Machine-learning estimates, not calculations

Crystal	Space group	Case	Functional	Remark	Result
anatase TiO2	-	La_Ti-Ti_i pair	estimated HSE06	shallow levels aren't counted	thermodynamic +3/+2 level above the valence band 3.2 eV
tetragonal SrTiO3	-	Na-on-Sr substitution and the Zr-on-Ti substitution side by side	estimated HSE06	shallow levels aren't counted	transition level above valence band (0/-1) 0.48 eV
InGaZnO4	P2/m	B_Ga-Se_O complex, an ordered alloy	estimated HSE06	shallow levels aren't counted	location of ε(+1/0) above the valence band edge 1.1 eV
wurtzite GaN	P63mc	Se on N's site next to Ta on Ga's site	ML-estimated HSE06	shallow levels aren't counted	ε(+3/+2) referenced to the valence band edge 1.79 eV
cuprite Cu2O	-	P on Cu's site next to Ti on Cu's site	ML-estimated HSE06	shallow levels aren't counted	+2/+1 level, VBM-referenced 0.45 eV
θ-Al2O3	-	As replacing an O atom paired with a Cl_i interstitial	ML-estimated HSE06	shallow levels aren't counted	0/-1 level, VBM-referenced 3.75 eV
polar orthorhombic HfO2	-	Sc_Hf substitutional defect as a nearest neighbour of Mn at an interstitial site	estimated HSE06	shallow levels aren't counted	transition level above valence band (+3/+2) 1.74 eV
cubic BN	-	S substituting for N next to Zn substituting for B	surrogate HSE06	shallow levels aren't counted	+1/0 thermodynamic level (from VBM) 0.44 eV
diamond cubic Si	Fd-3m	interstitial C next to interstitial vanadium (V, which isn't a vacancy)	ML-hybrid DFT (HSE06)	shallow levels aren't counted	transition level ε(-/0) measured from the VBM 1.06 eV
4H-SiC	-	Bi_Si-C_Si complex	estimated HSE06	shallow levels aren't counted	position of the +1/-1 level above the VBM 2.29 eV
monoclinic ZrO2	-	Si_Zr-Fe_i complex	surrogate HSE06	shallow levels aren't counted	0/-1 level, VBM-referenced 4.69 eV
2H-AlN	-	In at a site normally held by Al in the first coordination shell of K substituting for Al	surrogate HSE06	shallow levels aren't counted	ε(0/-1) referenced to the valence band edge 1.69 eV
HfZrO4	Pc	complex of a Mg_Zr substitution and substitutional nitrogen on the oxygen sublattice, an ordered alloy	ML-estimated HSE06	shallow levels aren't counted	transition level above valence band (-1/-3) 2.53 eV
wurtzite ZnO	P63mc	C on O's site next to Se on O's site	ML-HSE06	shallow levels aren't counted	+4/+2 ionization level above the VBM 0.34 eV
β-Ga2O3	-	one H atom in an interstitial position next to an interstitial Mn atom	estimated HSE06	shallow levels aren't counted	transition level above valence band (+3/+2) 2.18 eV
hexagonal La2O3	-	Nb_La substitution beside magnesium in place of one lanthanum atom	ML-estimated HSE06	shallow levels aren't counted	thermodynamic charge transition level (-1/-2) from the valence band 5.05 eV
zinc-blende InP	F-43m	C_P-Si_P complex	estimated HSE06	shallow levels aren't counted	ε(+2/-2) − E_V 0.42 eV
2H-MoS2	-	substitutional Sr on the Mo sublattice next to the Mo vacancy	estimated HSE06	shallow levels aren't counted	ε(-2/-3) referenced to the valence band edge 1.41 eV
MgO	Fm-3m	single Mg vacancy as a nearest neighbour of a vacancy left by a missing Mg atom	surrogate HSE06	shallow levels aren't counted	ε(0/-1) referenced to the valence band edge 1.01 eV
beta-Si3N4	-	H interstitial beside La on the Si site	ML-estimated HSE06	shallow levels aren't counted	location of ε(+1/0) above the valence band edge 0.47 eV
bixbyite In2O3	-	nearest-neighbor pair of Sc substituting for In and Mn replacing an In atom	ML-HSE06	shallow levels aren't counted	ε(+2/+1) referenced to the valence band edge 0.53 eV
α-quartz SiO2	-	Na_i interstitial beside sodium on the silicon site	ML-predicted HSE06	shallow levels aren't counted	location of ε(+1/0) above the valence band edge 1.05 eV
α-quartz GeO2	-	In_Ge substitution next to Si at an O site	ML-predicted HSE06	shallow levels aren't counted	ε(+3/+2) referenced to the valence band edge 2.1 eV
tungstenite (WS2)	P63/mmc	nearest-neighbour configuration of one N atom in place of a host S atom and substitutional Ti on the W site	estimated HSE06	shallow levels aren't counted	transition level above valence band (-1/-2) 0.9 eV